Q: What does an ML model of a dielectric-dependent hybrid + SOC give for the KTa0.5Sb0.5O3/SrZrO3 interface, (001) orientation, at the in-plane lattice constant of SrTiO3 (remark: this method failed a lab check)?
A: The valence band offset (KTa0.5Sb0.5O3 relative to SrZrO3) is -0.3 eV.

Task: estimate the ML model of a dielectric-dependent hybrid + SOC result for the LaGaO3/SrSnO3 interface, (001) orientation, at the in-plane lattice constant of LaAlO3 (remark: this method failed a lab check).
Answer: valence band offset (LaGaO3 relative to SrSnO3) 0.6 eV

Task: estimate the ML model of a dielectric-dependent hybrid + SOC result for the β-AlIn0.25Ga0.75O3/β-Al1.25In0.25Ga0.5O3 interface, (−201) orientation, at the in-plane lattice constant of β-Al0.5Ga1.5O3 (remark: this method failed a lab check).
Answer: valence band offset (β-AlIn0.25Ga0.75O3 relative to β-Al1.25In0.25Ga0.5O3) 0.1 eV

Task: estimate the ML model of a dielectric-dependent hybrid + SOC result for the Sr0.5Pb0.5HfO3/K0.5Na0.5Ta0.75Nb0.25O3 interface, (001) orientation, at the in-plane lattice constant of BiInO3 (remark: this method failed a lab check).
Answer: valence band offset (Sr0.5Pb0.5HfO3 relative to K0.5Na0.5Ta0.75Nb0.25O3) 0.6 eV

Q: What does an ML model of a dielectric-dependent hybrid + SOC give for the KTa0.75Nb0.25O3/Ba0.5Sr0.5TiO3 interface, (001) orientation, at the in-plane lattice constant of CaSnO3 (remark: this method failed a lab check)?
A: The valence band offset (KTa0.75Nb0.25O3 relative to Ba0.5Sr0.5TiO3) is -0.4 eV.

Task: estimate the ML model of a dielectric-dependent hybrid + SOC result for the β-AlIn0.25Ga0.75O3/β-AlGaO3 interface, (001) orientation, at the in-plane lattice constant of β-Al0.75Ga1.25O3 (remark: this method failed a lab check).
Answer: valence band offset (β-AlIn0.25Ga0.75O3 relative to β-AlGaO3) 0.0 eV

Q: What does an ML model of a dielectric-dependent hybrid + SOC give for β-In0.5Ga1.5O3/β-Ga2O3 on β-Al0.75Ga1.25O3(−201) (remark: this method failed a lab check)?
A: The valence band offset (β-In0.5Ga1.5O3 relative to β-Ga2O3) is 0.4 eV.

Task: estimate the ML model of a dielectric-dependent hybrid + SOC result for the β-Al0.75Ga1.25O3/β-Al1.25Ga0.75O3 interface, (−201) orientation, at the in-plane lattice constant of β-Ga2O3 (remark: this method failed a lab check).
Answer: valence band offset (β-Al0.75Ga1.25O3 relative to β-Al1.25Ga0.75O3) 0.2 eV

Q: What does an ML model of a dielectric-dependent hybrid + SOC give for the Ba0.5Pb0.5SnO3/BaSnO3 interface, (001) orientation, at the in-plane lattice constant of Ba0.5Ca0.5HfO3 (remark: this method failed a lab check)?
A: The valence band offset (Ba0.5Pb0.5SnO3 relative to BaSnO3) is 0.5 eV.

Q: What does an ML model of a dielectric-dependent hybrid + SOC give for LaAl0.25Y0.75O3/Ba0.5Pb0.5Hf0.5Ti0.5O3 on PrScO3(001) (remark: this method failed a lab check)?
A: The valence band offset (LaAl0.25Y0.75O3 relative to Ba0.5Pb0.5Hf0.5Ti0.5O3) is -0.5 eV.

Task: estimate the ML model of a dielectric-dependent hybrid + SOC result for the SrTiO3/BaSnO3 interface, (001) orientation, at the in-plane lattice constant of SrZr0.5Sn0.5O3 (remark: this method failed a lab check).
Answer: valence band offset (SrTiO3 relative to BaSnO3) 0.9 eV

Task: estimate the ML model of a dielectric-dependent hybrid + SOC result for the AgTaO3/SrHfO3 interface, (001) orientation, at the in-plane lattice constant of NdScO3 (remark: this method failed a lab check).
Answer: valence band offset (AgTaO3 relative to SrHfO3) 1.1 eV

Task: estimate the ML model of a dielectric-dependent hybrid + SOC result for PbHf0.75Ge0.25O3/SrZrO3 on SrTiO3(001) (remark: this method failed a lab check).
Answer: valence band offset (PbHf0.75Ge0.25O3 relative to SrZrO3) 1.2 eV

Task: estimate the ML model of a dielectric-dependent hybrid + SOC result for KNb0.75Sb0.25O3/BiGa0.5In0.5O3 on KTaO3(001) (remark: this method failed a lab check).
Answer: valence band offset (KNb0.75Sb0.25O3 relative to BiGa0.5In0.5O3) -1.0 eV

Q: What does an ML model of a dielectric-dependent hybrid + SOC give for the SrZrO3/LaAl0.5Sc0.5O3 interface, (001) orientation, at the in-plane lattice constant of PbZr0.75Ti0.25O3 (remark: this method failed a lab check)?
A: The valence band offset (SrZrO3 relative to LaAl0.5Sc0.5O3) is -0.5 eV.

Task: estimate the ML model of a dielectric-dependent hybrid + SOC result for the β-Al1.25In0.25Ga0.5O3/β-In0.25Ga1.75O3 interface, (010) orientation, at the in-plane lattice constant of β-AlIn0.5Ga0.5O3 (remark: this method failed a lab check).
Answer: valence band offset (β-Al1.25In0.25Ga0.5O3 relative to β-In0.25Ga1.75O3) -0.1 eV